ML-r2SCAN gives Ga₆InMg₃Nd₄ [Pmm2] a states at Fermi level of 0.357 per eV per atom.

ML-r2SCAN gives SnZn₂Zr [P4/mmm] a states at Fermi level of 0.271 per eV per atom.